* amorphous Zn34Si33Ag33 oxide: ML-r2SCAN+rVV10 (remark: a learned potential made the glass) Young's modulus 70 GPa
* a-Zr32.2Mg3.6O56.5N7.7: ML-r2SCAN+rVV10 (remark: a learned potential made the glass) Young's modulus 142 GPa